Estimates, from a fitted model

# ML-estimated highest zone-centre phonon frequency [cm⁻¹]; ML-estimated H_V [HV]; ML-estimated volume per atom [Å³]; ML-estimated Debye temperature [kelvins]; ML-estimated bulk modulus [gigapascals]
LaAgPb is 150 180 27.1 210 59
LiCrSe2 is 310 250 18.20 290 52
CrErBrS₄ is 450 300 22.7 240 37.0
CoAs2F12 is 770 180 13.23 230 19.7
EuSI is 270 160 30.8 170 30.4
PbBiFeTiS₆ is 380 180 21.7 240 46.3
Hf₀.₅Zr₀.₅GeO₄ is 830 1300 10.66 560 236
H8P16Br2Cl2O2 (P21/c) is 2200 220 19.11 220 12.2
cadmium zirconium tin oxide Cd₂Zr₀.₀₂Sn₀.₉₈O₄ is 640 640 12.56 370 159
mercury osmium chloride HgOs₃Cl₁₃ is 430 150 25.1 140 14.7
Pt₀.₉₇Au₀.₀₃ intermetallic is 190 90 15.13 240 287
CoNb₃La₆Te₂Se₁₅ is 270 290 24.9 220 62
VZn2HoO6 is 840 724 12.15 410 117
chromium gallium oxide Cr₀.₇₁Ga₁.₂₉O₃ is 760 1600 10.02 620 210
Ru2Pb2O7 is 660 609 12.75 330 140
K₂P₂H₇C₂NO₁₃ is 3000 120 11.31 350 24.6